Machine-learning estimates, not calculations

We ran ML-predicted HSE06 on a complex of Lu on the Hf sublattice and F on the O sublattice at nearest-neighbour separation in polar orthorhombic HfO2 (Pca21) (remark: shallow levels aren't counted) and found that its transition level above valence band (+1/0) is 0.4 eV.